Estimates for ideal, clean interfaces

At the ML-predicted r2SCAN+rVV10 level, W(110) on SiC(11−20) (4H structure) (remark: this method failed its lab check) shows a separation work of 4.3 J/m^2. According to ML-predicted r2SCAN+rVV10, Fm-3m ScS(100) on I41/a CaMoO4(101) (remark: this method failed a lab check: work of separation) has an ideal work of separation (W_sep) of 0.8 J/m^2.